Neural-network predictions for known or invented materials:

compound & symmetry & system & method & remark & result \\
\hline
Sr$_3$Cr(InO$_3$)$_3$ & R-3 & - & ML-HSE06 hybrid DFT & - & ε$_{inf}$ 3.90 \\
Pm-3m YZn(100) on R-3m RbErS2(10-14) & - & - & ML-r²SCAN+rVV10 with HSE06 band edges & this method failed a lab check; 4f levels left out & n-type barrier height 0.37 eV \\
copper indium selenophosphate (CuInP$_2$Se$_6$) & R-3 & (01-12) slab, from the bulk band edges & ML-HSE06 hybrid DFT & - & ionization potential 6.08 eV \\
Al$_{0.4375}$In$_{0.5625}$P/In$_{0.25}$Al$_{0.6875}$Ga$_{0.0625}$As heterojunction on a (110) GaAs$_{0.5}$P$_{0.5}$ substrate & - & - & ML-HSE06 with spin–orbit coupling & this method failed a lab check & valence band offset E$_v$(first layer) − E$_v$(second layer) -0.45 eV \\
W-Pt-La metallic glass (24 at.% Pt and 11 at.% La, balance W) & - & - & ML-r2SCAN meta-GGA & a learned potential made the glass; the modulus is about 15% above a fully relaxed glass's & Young modulus 136 GPa \\
BaAg$_2$SnSe$_4$ & I222 & (110) slab & ML-r2SCAN meta-GGA & - & r2SCAN-calculated nitrogen adsorption energy ΔE_N 2.27 eV \\
Lu$_6$Al$_6$Tl$_3$Cu$_3$Te$_{10}$S$_{12}$ & C2/c & - & ML-r2SCAN meta-GGA & - & ε$_{inf}$ 6.91 \\
a-Sr-Ca-O (cation ratio Sr:Ca = 54:46) & - & - & ML-r²SCAN with HSE06's shift & a learned potential made the glass; this method failed a lab check & estimated Tauc gap 3.84 eV \\
amorphous Zr0.9Si0.1O2 on Si & - & - & ML-r²SCAN with hybrid band edges & a learned potential made the glass; this method failed a lab check & conduction band offset E$_c$(insulator) − E$_c$(semiconductor) 1.19 eV \\
beryllium sulfide (110)/strontium oxide (100) stack & - & - & ML-r²SCAN+rVV10 & this method failed a lab check & work per unit area to separate the interface into two free surfaces 0.45 J m⁻² \\
Ag$_3$Ir$_4$O$_{12}$ & Im-3 & - & ML-r²SCAN+U & - & Drude plasma energy ħΩ_p 1.91 eV \\
BaPb$_2$S$_5$ & Pm & - & ML-r²SCAN+rVV10 & - & bulk modulus K 39.0 GPa \\